Surrogate-model predictions for real and hypothetical materials

Calculations on cubic Cu$_2$As in #225 with ML-r2SCAN+rVV10 yield a Debye temperature of the mean phonon frequency of 271 K.
With ML-r2SCAN+rVV10, we obtain for SrPd in P63/mmc a Debye temperature of the mean phonon frequency of 189 K.
With ML-DFT (r2SCAN), we obtain for monoclinic Li$_4$Te$_2$S$_6$ in #12 a Debye temperature of the mean phonon frequency of 360 K.
Calculations on rhombohedral Cu(O$_2$)$_4$ in #166 with ML-r2SCAN+rVV10 yield a Debye temperature of the mean phonon frequency of 706 K.
With ML-DFT (r2SCAN), we obtain for monoclinic Zr$_4$C$_3$ in #12 a Debye temperature of the mean phonon frequency of 642 K.
Calculations on K2BaSbH in C2221 with ML-DFT (r2SCAN) yield a Debye temperature of the mean phonon frequency of 378 K.
Calculations on Mo6H15BrN3LiTe3 in P31c with ML-r2SCAN+rVV10 yield a Debye temperature of the mean phonon frequency of 1499 K.
Calculations on tetragonal Ag$_2$InAlTe$_4$ in #82 with ML-r2SCAN+rVV10 yield a Debye temperature of the mean phonon frequency of 237 K.